Learned estimates of DFT results for materials that may not exist (not first-principles results)

Calculations on cubic titanium chloride (Ti7Cl16) (Pm-3m, no. 221) with ML-r2SCAN+U+rVV10 and HSE06 yield a high-frequency relative permittivity of 4.11.

With ML-r2SCAN+rVV10, we obtain for Al (001) on top of B-terminated NbB2 (0001) (remark: this method failed a lab check) a work of separation W_sep of 2.80 J/m².

Calculations on the junction between AlAsP (P content 50%) and InAlP (In content 50%) on a (001) GaP substrate with ML-HSE06 + SOC (remark: this method failed a lab check) yield a valence band offset Ev(AlAs0.5P0.5) − Ev(In0.5Al0.5P) of -0.07 eV.

Calculations on amorphous Ti–Te–Pb–O (20.8 at.% Ti, 10.9 at.% Te, 2.4 at.% Pb and 65.9 at.% O) with ML-r2SCAN with HSE06's shift (remark: a learned potential made the glass; this method failed a lab check) yield an estimated band gap energy by the Tauc method of 3.67 eV.

Calculations on tetragonal lithium indium gallium selenide (Li2InGaSe4) (I-4, no. 82) with ML-r2SCAN yield a high-frequency relative permittivity of 5.30.

Calculations on trigonal Pu2Cu2Ag5TeSe12 (P3m1, no. 156) with ML-r2SCAN yield a modulus of rigidity of 12.3 GPa.

Calculations on the interface between Zn3Ba and amorphous Al2O3 with ML-r2SCAN (remark: a learned potential made the glass; this method failed a lab check) yield a metal gate effective work function of 3.29 eV.

With ML-r2SCAN, we obtain for a (101) slab of orthorhombic Cu-Ga compound Cu2Ga (Pmma, no. 51) an Ead of F using r²SCAN of -0.52 eV.

With ML-r2SCAN+rVV10, we obtain for FrHgAs (P63/mmc) a free-carrier plasma frequency of 0.61 eV.

With ML-r2SCAN+rVV10, we obtain for monoclinic hafnium titanium sulfide (HfTiS4) (P2/m, no. 10) an isotropic average of the lattice thermal conductivity tensor at 300 K without isotopic disorder (phonon Boltzmann equation, r2SCAN meta-GGA) of 4.5 W m⁻¹ K⁻¹.

Calculations on monoclinic KTlEr4Ta2W4O24 (C2, no. 5) with ML-PBE0 yield an εs of 17.5.

With ML-r2SCAN, we obtain for orthorhombic erbium palladium silicide (ErPdSi) (Pmmn, no. 59) (remark: 4f levels left out) an estimated bandgap energy of 0.00 eV.